Estimates, from a fitted model

# ML-estimated elastic modulus E [gigapascals]; ML-estimated Hill shear modulus [GPa]
Fe$_{13}$Te$_{126}$, 40, 15.4
MoZnCl, 76, 29.5
GdAl$_{1.47}$Si$_{0.53}$, 140, 59
Co(MnO$_{3}$)$_{2}$, 180, 72
Zr$_{4}$AlN$_{3}$, 270, 110
VGe$_{2}$, 250, 107
Hf2Se, 170, 66
Ti$_{3}$Si$_{0.28}$Ge$_{0.72}$C$_{2}$, 320, 133
NbO$_{12}$, 24, 9.5
Tb2AlB2, 170, 72
cubic Hf$_{0.3}$Nd$_{0.7}$NbTaTiZrC$_{5}$ (space group Fm$\bar{3}$m), 390, 163
PrOs$_{0.3}$Si$_{2.7}$C, 190, 78
ScTiBiC, 140, 55
Mg$_{2.97}$Yb$_{0.03}$Bi$_{2}$, 35, 13.6
Rh$_{3}$O, 210, 82
Dy$_{3}$Nb$_{0.16}$V$_{0.84}$O$_{7}$, 180, 69